CdY₃ (Pnma) is characterized by an ML-estimated resistivity of 110 μΩ·cm.

At room temperature, Ga₀.₉₄Al₀.₀₆ has an ML-estimated room-temperature resistivity of 28 microhm-centimetres.